According to ML-DFT-r2SCAN, Mg11VZn2In2Ir (Amm2, #38) has an imaginary part of the interband dielectric function at 1.5 eV of 40.